formula & system & method & remark & trap level E$_{t}$ − E$_{v}$ (0/+1) [eV] \\
\hline
olivine-type Ca$_{2}$SiSe$_{4}$ & Sb-on-Si substitution & ML-DD-RSH-CAM & further charges may be stable & 2.28 \\